Estimates from a network trained on simulations for known or invented materials (not first-principles results):

We ran ML-r²SCAN+rVV10 with HSE06 band edges on S_Cu in monoclinic YCuS2 in P2/m, monoclinic (remark: further charges may be stable) and found that its acceptor ionization energy (0/-) is 0.67 eV.

We ran ML-HSE06 on V_As in orthorhombic BeSiAsP in I212121, orthorhombic (remark: further charges may be stable) and found that its acceptor ionization energy (0/-) is 1.43 eV.